Neural-network predictions for possibly hypothetical materials (not simulated directly)

BaAl3Ga4Se16 [Cmm2] | ML-DFT-r2SCAN | bulk modulus: 21.3 GPa
ordered FeSe₀.₁₂₅S₀.₈₇₅ [Cccm, no. 66] | ML-r2SCAN+D4 | bulk modulus: 32.6 GPa
Ba₆PtAu [P-31c, no. 163] | ML-DFT-r2SCAN | bulk modulus: 13.9 GPa
Cd₂SrGe₂O₇ [P-42₁m, no. 113] | ML-r2SCAN+rVV10 | bulk modulus: 87 GPa
Li2NiTeO5 [F222] | ML-DFT-r2SCAN | bulk modulus: 99 GPa
HoHSe [P-6m2, no. 187] | ML-DFT-r2SCAN | bulk modulus: 94 GPa
K₄BaNb₅Ni₁₅ [P4/mmm, no. 123] | ML-DFT-r2SCAN | bulk modulus: 42.0 GPa
LiZr₂N₃ [P-3m1, no. 164] | ML-DFT-r2SCAN | bulk modulus: 144 GPa
CaMnAlAgO₅ [P-1, no. 2] | ML-DFT-PBEsol | bulk modulus: 149 GPa
Y₃Hf₂V₃In₃Si₂ [R3m, no. 160] | ML-DFT-r2SCAN | bulk modulus: 87 GPa
TbB₂N₂ [P4/mbm, no. 127] | ML-DFT-r2SCAN | bulk modulus: 204 GPa
Ba₃Pd₂P₃ [Cmcm, no. 63] | ML-r2SCAN+rVV10 | bulk modulus: 59 GPa
Li₃CuO₃ [P4₂/mnm, no. 136] | ML-DFT-r2SCAN | bulk modulus: 84 GPa
CaMgZr₂N₄ [Cmcm, no. 63] | ML-DFT-r2SCAN | bulk modulus: 161 GPa
SnIr(BO3)2 [R-3] | ML-r2SCAN+U | bulk modulus: 163 GPa
Cs₂KBi₂Ta₃O₁₂ [P2₁/m, no. 11] | ML-r2SCAN+rVV10 | bulk modulus: 53 GPa